Hg2NiSe [R3m] | ML-r2SCAN+rVV10 | E_f -0.08 eV per atom